Rough figures, taken from calculations and perturbed at random

At the approximate HSE level, Sc on Hf's site next to interstitial Cu in monoclinic HfO2 in P21/c shows a (+/2+) defect level above the top of the valence band of 1.05 eV.